Learned estimates of DFT results for materials that may not exist (not simulated directly).

formula, space group, case, method, result
tetragonal ordered BeSe0.5S0.5, P-42c, -, ML-r²SCAN, direction-averaged phonon thermal conductivity of the isotopically pure crystal at 300 K from the Boltzmann transport equation with r2SCAN 76 W m-1 K-1
orthorhombic ZrGeTeSe3, Cmc2_1, temp. 300 K, ML-r²SCAN+rVV10, isotopically pure lattice thermal conductivity 5 W m-1 K-1